Li$_{31}$MnO$_{8}$SeCl$_{15}$ (space group Cm, No. 8) by ML-HSE06 -> estimated band gap 4.27 eV
MnSeO$_{4}$ (0 2 1) surface (space group C2/c, No. 15), from the bulk band edges by ML-HSE06 -> ionization potential 8.09 eV